ML estimates.

ML-DFT-r2SCAN predicts that Ga8Rh3Y3 (space group Immm) has an intraband plasma frequency of 3.06 eV. ML-DFT-r2SCAN gives Al12Cu16Pd7Au2 (space group I4/mmm) an intraband plasma frequency of 5.87 eV. ML-DFT-r2SCAN gives VRh4Zn3 (space group Pmmm) an intraband plasma frequency of 3.36 eV. ML-DFT-r2SCAN gives Sr8ZnCu6Ni2Pt10 (space group P4/mmm) an intraband plasma frequency of 2.77 eV.